Estimates, from a fitted model

ML-estimated room-temperature thermal conductivity [W/(cm K)]
CBr3: 0.0153
Nb4BiTe4: 0.0161
K2Re3H3C3S4O6: 0.0189
MoRhP: 0.084
Ti10RuBi5 (I4/mcm): 0.0169
Al2SiO4.85C0.15: 0.073
Si0.04Ge0.96: 0.155
CuF: 0.0226
Mg0.9Mn0.1Te: 0.0246
TbSbS2O: 0.0194
La3Ga5O12: 0.0462
Cd2AgBr5: 0.0064
AlN0.98O0.02: 1.06
BeSnP2: 0.193
Ag2YLuCl8: 0.0056
CoEuO3: 0.059
Mg5Te3Se2: 0.0433
Li2CaGd2AlF13: 0.0234
CdGa2GeS6: 0.0149
Mg2Ge0.24Si0.76: 0.0403
LiEu(TeO4)2: 0.0382
Br2Ge2O3: 0.0225
La2MnPb2Te2O12 (R-3): 0.0160
Zr1.12Co0.196Ir0.784Sb0.9: 0.064